{"compound": "(001) Zn2AgCu surface", "space_group": "P4/mmm", "method": "ML-RPBE", "E_ads(C) from RPBE [eV]": 3.81}
{"compound": "(10-12) CuCo3Hf2 surface", "space_group": "P6_3/mmc", "method": "ML-RPBE", "CO adsorption energy (RPBE) [eV]": -2.09}
{"compound": "(010) Bi2Te3 surface", "space_group": "C2/m", "method": "an ML model of the study of adsorption in HSE06 (starting from r2SCAN's structures)", "E_ads of CO (HSE06) [eV]": -0.04}
{"compound": "Ag2BiCuO4", "space_group": "P1", "system": "(100) surface", "method": "ML-RPBE", "E_ads(N) from RPBE [eV]": 2.29}
{"compound": "AgInSe2", "space_group": "I-42d", "system": "(110) surface", "method": "ML-RPBE", "E_ads(H) from RPBE [eV]": 0.80}
{"compound": "(100) AgMgCa2 surface", "space_group": "P4/mmm", "method": "ML-RPBE", "CO adsorption energy (RPBE) [eV]": -0.96}
{"compound": "LiZr2S4", "space_group": "C2/m", "system": "(100) surface", "method": "ML-RPBE", "OH adsorption energy (RPBE) [eV]": 0.29}
{"compound": "(010) TiCdCuO4 surface", "space_group": "Cmcm", "method": "an ML model of the study of adsorption in HSE06+D4 (starting from r2SCAN's structures)", "H2O adsorption energy (HSE06+D4) [eV]": -1.02}
{"compound": "(112) CrW4Nb surface", "space_group": "P4/mmm", "method": "ML-DFT-r2SCAN", "E_ads(H) from r2SCAN [eV]": -0.95}
{"compound": "(10-11) Mg3W surface", "space_group": "R-3m", "method": "an ML model of the study of adsorption in HSE06 (starting from r2SCAN's structures)", "H adsorption energy (HSE06) [eV]": -0.61}
{"compound": "(151) ZrHfSb surface", "space_group": "Cmmm", "method": "an ML model of the study of adsorption in HSE06 (starting from r2SCAN's structures)", "N adsorption energy (HSE06) [eV]": -2.74}
{"compound": "(11-1) AlScP surface", "space_group": "P2_1/c", "method": "ML-DFT-r2SCAN", "E_ads(O) from r2SCAN [eV]": -2.22}